Approximate values: calculated results with some random noise added.

Approximate HSE06 hybrid DFT predicts the E$_{b}$ (positive if bound) for neutral defects for the La–Zr complex (La$_{\mathrm{Hf}}$–Zr$_{\mathrm{Hf}}$) in o-hafnium oxide (No. 29) to be 0.1 eV.
The value we adopt for the approximate HSE06 hybrid DFT E$_{b}$ (positive if bound) for neutral defects of the As–Te complex (As$_{\mathrm{Si}}$–Te$_{\mathrm{Si}}$) in silicon-I is about 0.64 eV.
Checked the approximate HSE06 hybrid DFT E$_{b}$ (positive if bound) for neutral defects for the Ga–O complex (Ga$_{\mathrm{In}}$–O$_{\mathrm{i}}$) in c-indium oxide and got 0.26 eV.
Next is the C–Y complex (C$_{\mathrm{O}}$–Y$_{\mathrm{Hf}}$) in ferroelectric orthorhombic hafnium oxide, where approximate HSE06 hybrid DFT puts the E$_{b}$ (positive if bound) for neutral defects at about 2.80 eV.
Turning to the S–Na complex (S$_{\mathrm{O}}$–Na$_{\mathrm{i}}$) in alpha-quartz silica, the approximate HSE06 hybrid DFT E$_{b}$ (positive if bound) for neutral defects amounts to about 0.17 eV.
Approximate HSE06 hybrid DFT | the F–W complex (F$_{\mathrm{O}}$–W$_{\mathrm{Hf}}$) in monoclinic ordered Hf$_{0.5}$Zr$_{0.5}$O$_{2}$ (No. 7, an ordered alloy) | E$_{b}$ (positive if bound) for neutral defects | about 1.2 eV
Note on Sc on Ga's site next to a vacancy of Ga in wurtzite GaN (P63mc) (remark: Sc_Ga–v_Ga can rearrange into a lower defect): E$_{b}$ (positive if bound) for neutral defects with approximate HSE06 hybrid DFT is -0.48 eV.
The approximate HSE06 hybrid DFT functional places the E$_{b}$ (positive if bound) for neutral defects for the P–C complex (P$_{\mathrm{Si}}$–C$_{\mathrm{i}}$) in diamond cubic silicon at 0.96 eV.
The E$_{b}$ (positive if bound) for neutral defects obtained with approximate HSE06 hybrid DFT for Y on Hf's site next to a vacancy of O in HfSiO4 (I41/amd) is about 3.8 eV.
The value we adopt for the approximate HSE06 hybrid DFT E$_{b}$ (positive if bound) for neutral defects of the Be–Be complex (Be$_{\mathrm{Ga}}$–Be$_{\mathrm{i}}$) in hexagonal gallium nitride is about 4.90 eV.
For the E$_{b}$ (positive if bound) for neutral defects of the Ge–O complex (Ge$_{\mathrm{Ga}}$–O$_{\mathrm{N}}$) in wurtzite gallium nitride, approximate HSE06 hybrid DFT yields about 0.2 eV.
The E$_{b}$ (positive if bound) for neutral defects for the Sn–vacancy complex (Sn$_{\mathrm{In}}$–Va$_{\mathrm{O}}$) in bixbyite indium oxide (No. 206), according to approximate HSE06 hybrid DFT, is about 0.02 eV.
The approximate HSE06 hybrid DFT functional places the E$_{b}$ (positive if bound) for neutral defects for the N–Ti complex (N$_{\mathrm{O}}$–Ti$_{\mathrm{Hf}}$) in hafnon (hafnium silicate) at 0.2 eV.
